Estimates, from a fitted model

# ML-estimated E_g [electron volts]; ML-estimated static dielectric constant ε_s; ML-estimated bulk modulus B [GPa]; ML-estimated thermal conductivity [W/(cm K)]; ML-estimated volume per atom [Å³ per atom]
GaSi | 0.79 24.0 73 0.10 19.12
Na3AsSe4 | 2.06 11.6 22.9 0.009 25.3
Cu6GeW0.95V0.05S8 | 1.68 8.3 66 0.024 19.10
Pb0.92Cu0.08I2 | 2.21 19.0 16.3 0.0044 40.4
CaZnSiS4 | 3.96 10.0 48.8 0.017 21.7
CdK2Ge2Se6 | 2.19 9.3 19.5 0.0072 29.0
InCd2PrSe5 | 1.79 16.2 46.5 0.0074 26.7
Ho2ZnO4 | 4.62 12.6 137 0.047 13.98
TlPbBr2.64F0.36 | 2.87 33.4 21.0 0.0025 31.5
Sr2Hf0.5Ti1.5O6 | 3.29 170 162 0.046 12.32
Dy0.16Lu0.84VO4 | 3.69 10.8 141 0.065 13.01
Mg0.15Ga1.85O3 | 5.10 11.4 191 0.078 10.50
Mn3Nd4O10 | 1.27 19.4 142 0.032 12.36
AlTm3S6 | 3.02 12.8 78 0.018 22.0
Rb3Sm(AsSe4)2 | 1.64 10.8 17.0 0.0059 32.0
Cu0.32Bi1.8P0.2Se3 | 0.71 50.1 38.8 0.0061 27.4
Tl4MnI6 | 2.72 15.1 17.0 0.0033 38.0
VPS | 0.38 18.2 136 0.062 14.47
Sr0.79La0.21FeO2.988 | 0.93 29.9 154 0.029 11.91
Cu2Zn0.85Hg0.15In2S5 | 1.66 11.3 67 0.022 21.0
Be0.52Zn0.48O | 5.25 8.0 170 0.20 9.19
Sc0.96O0.04CuS2 | 1.82 16.6 81 0.023 18.13
CoPrS3 | 0.66 20.4 81 0.018 18.76
Ni3SO6 | 3.96 7.1 117 0.054 10.57
GaSbO3 | 3.49 10.8 43.5 0.053 14.70
MnEu2O4 | 2.41 16.4 141 0.040 13.79
La4Ga6O14.6S0.4 | 4.39 17.7 131 0.025 13.70
InBa3O4Cl | 3.84 15.6 65 0.015 20.3
SnSiS4 | 3.11 8.7 20.3 0.023 24.7
Cd0.05Ga0.99Sb0.95Te0.01 | 0.70 15.9 56 0.11 28.6
Ba2Sc0.75Mg0.25FeO6 | 1.39 18.7 119 0.022 13.56
Mn2Li3SbO6 | 2.83 13.9 115 0.027 10.06